Zr3Ni/a-HfSiO4 gate stack | ML-r²SCAN (remark: a learned potential made the glass; this method failed a lab check) | Φ_m,eff: 3.9 eV
AuSr on amorphous Al2O3 | ML-r²SCAN (remark: a learned potential made the glass; this method failed a lab check) | Φ_m,eff: 3.3 eV
Nb3Ta/a-Al2O3 gate stack, with 4.5 interfacial O atoms per nm² | ML-r²SCAN (remark: a learned potential made the glass; this method failed a lab check) | Φ_m,eff: 4.1 eV
AlSb/a-ZrO2 gate stack | ML-r²SCAN (remark: a learned potential made the glass; this method failed a lab check) | Φ_m,eff: 3.7 eV
Ni3La/a-ZrO2 gate stack | ML-r²SCAN (remark: a learned potential made the glass; this method failed a lab check) | Φ_m,eff: 3.6 eV
largely disordered OsPb on amorphous ZrO2 | ML-r²SCAN (remark: a learned potential made the glass; this method failed a lab check) | Φ_m,eff: 4.1 eV
HfTa/a-Al2O3 gate stack, with 4.5 interfacial O atoms per nm² | ML-r²SCAN (remark: a learned potential made the glass; this method failed a lab check) | Φ_m,eff: 3.7 eV
MgMo/a-HfO2 gate stack, with 4.5 interfacial O atoms per nm² | ML-r²SCAN (remark: a learned potential made the glass; this method failed a lab check) | Φ_m,eff: 3.5 eV
Ca3Au/a-HfO2 gate stack, with 7 interfacial O atoms per nm² | ML-r²SCAN (remark: a learned potential made the glass; this method failed a lab check) | Φ_m,eff: 3.5 eV
crystalline HfTl/a-Al2O3 gate stack | ML-r²SCAN (remark: a learned potential made the glass; this method failed a lab check) | Φ_m,eff: 3.8 eV
crystalline Nb3AlN4/a-HfO2 gate stack, with 4.5 interfacial O atoms per nm² | ML-r²SCAN (remark: a learned potential made the glass; this method failed a lab check) | Φ_m,eff: 4.5 eV
Sb3Ru on amorphous Al2O3 | ML-r²SCAN (remark: a learned potential made the glass; this method failed a lab check) | Φ_m,eff: 4.7 eV
Al3Re/a-ZrO2 gate stack | ML-r²SCAN (remark: a learned potential made the glass; this method failed a lab check) | Φ_m,eff: 3.7 eV
crystalline VW/a-HfO2 gate stack, with 2 interfacial O atoms per nm² | ML-r²SCAN (remark: a learned potential made the glass; this method failed a lab check) | Φ_m,eff: 4.0 eV
crystalline Ni3Ti/a-Al2O3 gate stack, with 4.5 interfacial O atoms per nm² | ML-r²SCAN (remark: a learned potential made the glass; this method failed a lab check) | Φ_m,eff: 4.6 eV
V3Ir/a-HfO2 gate stack | ML-r²SCAN (remark: a learned potential made the glass; this method failed a lab check) | Φ_m,eff: 3.9 eV
crystalline Cr3Ir on amorphous ZrO2 | ML-r²SCAN (remark: a learned potential made the glass; this method failed a lab check) | Φ_m,eff: 4.2 eV
V3Ni/a-HfO2 gate stack | ML-r²SCAN (remark: a learned potential made the glass; this method failed a lab check) | Φ_m,eff: 3.9 eV
Mo3Sb on amorphous SiO2 | ML-r²SCAN (remark: a learned potential made the glass; this method failed a lab check) | Φ_m,eff: 4.3 eV
crystalline AlW/a-HfO2 gate stack, with 7 interfacial O atoms per nm² | ML-r²SCAN (remark: a learned potential made the glass; this method failed a lab check) | Φ_m,eff: 3.8 eV
CaTa on amorphous Al2O3 with 4.5 O/nm² between them | ML-r²SCAN (remark: a learned potential made the glass; this method failed a lab check) | Φ_m,eff: 3.2 eV
TiHf/a-SiO2 gate stack | ML-r²SCAN (remark: a learned potential made the glass; this method failed a lab check) | Φ_m,eff: 3.7 eV
crystalline AgPt/a-ZrO2 gate stack | ML-r²SCAN (remark: a learned potential made the glass; this method failed a lab check) | Φ_m,eff: 4.8 eV
Mg/a-Al2O3 gate stack, with 7 interfacial O atoms per nm² | ML-r²SCAN (remark: a learned potential made the glass; this method failed a lab check) | Φ_m,eff: 3.2 eV
crystalline TiWC2 on amorphous SiO2 | ML-r²SCAN (remark: a learned potential made the glass; this method failed a lab check) | Φ_m,eff: 4.1 eV
crystalline W3TaC4/a-ZrO2 gate stack | ML-r²SCAN (remark: a learned potential made the glass; this method failed a lab check) | Φ_m,eff: 4.0 eV
Sn3Sc/a-HfO2 gate stack | ML-r²SCAN (remark: a learned potential made the glass; this method failed a lab check) | Φ_m,eff: 3.6 eV
Pd3Sr/a-Al2O3 gate stack | ML-r²SCAN (remark: a learned potential made the glass; this method failed a lab check) | Φ_m,eff: 3.9 eV
Sc3Tc on amorphous SiO2 | ML-r²SCAN (remark: a learned potential made the glass; this method failed a lab check) | Φ_m,eff: 3.3 eV
CoPt/a-SiO2 gate stack | ML-r²SCAN (remark: a learned potential made the glass; this method failed a lab check) | Φ_m,eff: 4.8 eV
NbV/a-Al2O3 gate stack, with 2 interfacial O atoms per nm² | ML-r²SCAN (remark: a learned potential made the glass; this method failed a lab check) | Φ_m,eff: 3.9 eV